amorphous Si69Mo31 oxynitride with 25% N / ML-r²SCAN with HSE06's shift (remark: a learned potential made the glass; this method failed a lab check) / predicted Tauc gap: 3.66 eV
interface of β-(In₀.₂₅Ga₀.₇₅)₂O₃ with β-Al₁.₅In₀.₂₅Ga₀.₂₅O₃, coherently strained to (010)-oriented β-Al₀.₅Ga₁.₅O₃ / an ML model of a dielectric-dependent hybrid + spin-orbit coupling (remark: this method failed a lab check) / hole barrier from the first layer into the second: 0.27 eV